Estimates from a network trained on simulations for known or invented materials

Calculations on the (10-1) surface of Cr7 Ni3 in C2/m with ML-r²SCAN yield a WF of 4.09 eV.
With ML-PBEsol, we obtain for the (110) surface of B8 C8 Mo3 Ta3 W4 in I4mm a surface energy γ of 3.00 J/m2.
With ML-r²SCAN+D3, we obtain for amorphous Ge14As86 (remark: a learned potential made the glass) a ΔE_f of -0.01 eV atom⁻¹.
With ML-r²SCAN, we obtain for Ge1 Li1 Ru1 V1 in P4/nmm a predicted bandgap energy of 0.00 eV.
Calculations on the In(101)/ML TiS3 junction with ML-r²SCAN+rVV10 with HSE06 band edges (remark: this method failed a lab check) yield an n-type barrier height of 0.18 eV.
Calculations on Mg2 Pt1 Rh1 Zn2 Zr2 in P-4m2 with ML-r²SCAN yield a predicted bandgap energy of 0.00 eV.
With ML-RPBE, we obtain for the (100) surface of C1 Ga1 V3 in Pm-3m a RPBE ΔE_ads(*H) of -0.62 eV.
Calculations on Be2 Ge1 O4 in P2_1/c with ML-r²SCAN (remark: without LO-TO splitting) yield a top zone-centre optical mode of 992 cm⁻¹.
With ML-r²SCAN, we obtain for Br2 K1 in Pnna a CBM effective mass of 3.4 m0.
With ML-r²SCAN+rVV10, we obtain for bilayer Hf2Te5 (remark: this method failed a lab check) a work of adhesion (W_ad) of 0.351 J/m2.
With ML-r²SCAN+rVV10, we obtain for Sb43Si15Se42 glass (remark: a learned potential made the glass) a dens. of 4.78 g/cm^3.
Calculations on Mn1 O6 Sn1 Zr1 in Pnnm with ML-r²SCAN+U (remark: without LO-TO splitting) yield a top zone-centre optical mode of 779 cm⁻¹.
With ML-HSE06, we obtain for As1 Ce1 F1 O4 in Pnma a predicted bandgap energy of 3.39 eV.
Calculations on a C atom occupying a Sb lattice site in O3 Sb4 Se3 in Pmc2_1 with an ML model of the study of a defect (r²SCAN+rVV10, against HSE06's band edges) (remark: further charges may be stable) yield a mid-gap defect formation energy in the most favourable chemical-potential limit of 2.84 eV.
With ML-r²SCAN, we obtain for Al4 O11 V2 in P-1 a hole effective mass m_p* of 6.2 m0.
Calculations on Pna21 CdP2(100) on Fd-3m Ca2Ta2O7(110) with ML-r²SCAN+rVV10 (remark: this method failed a lab check) yield an ideal work of separation (W_sep) of 0.62 J/m2.